Predictions of a model fitted to DFT for real and hypothetical materials:

ML-r2SCAN on a learned potential's paths gives Mg vacancy hopping in Mg3Ag2Ga [P4/mmm] (path: the easiest) a diffusion barrier of 0.48 eV.